Estimates, from a fitted model

Columns: ML-estimated shear modulus [gigapascals]; ML-estimated volume per atom V₀ [Å^3]; ML-estimated room-temperature thermal conductivity [W/(m K)]; ML-estimated compression modulus [GPa]
La0.92Ce0.08 is 14.2 37.3 8 26
ordered Al0.4Ga0.6Sb0.4As0.6 is 38.7 24.9 7.6 68
EuAgGe10Rh12 is 70 15.40 10 170
Ca3Mn2S7 is 24.7 21.8 1.8 51
CuMnLa2O6 is 60 11.77 2.9 150
HfC0.9186N0.0484 is 197 12.63 34 250
NiSnO3 is 83 10.93 10 190
Te2GeO4 is 25.4 16.44 2.3 38
GeSb is 23.7 26.3 18 41
BInN2 is 102 10.42 17 190
Cu0.94Sb0.06 is 47.5 12.26 100 130
P0.8Si0.2Ir3 is 119 13.75 15 310
AlGeMo is 102 15.12 10 160
Y4Si3O12 is 64 12.83 4.8 140
Sn2GeS4 is 15.2 24.9 1.1 22
Pt3PdZn6O14 is 55 11.06 4.4 170
Al2Na3HI8O25 is 19.9 14.44 0.9 34
Rh0.98Ru0.02 is 146 13.79 130 270
HoTa4C3 is 131 13.81 25 230
B2CoMn2 is 127 9.02 20 200
BrF is 6.0 21.9 1.3 10
CHfS4 is 11.9 23.1 3.2 21
Gd8CoIn3 is 27.2 27.8 2.8 50
Ti2.97Co0.03AlC2 is 126 12.69 30 160
Y2SrTm2Se7 is 29.9 26.2 1.2 60
PbFe3 [Fm-3m, cubic] is 41.4 14.71 10 100
Mg0.05Ni0.95F2 is 46.2 11.05 8 120
Sn4Cu3 [C2/m, monoclinic] is 32.6 19.65 45 78
Pd2Eu2O7 is 75 12.10 5.4 190
Ni4Tl4Eu3 is 26.4 22.1 12 55
Al2Mg3Ge3O12 is 85 9.87 4.3 160
NbAlHf2 is 52 19.39 16 130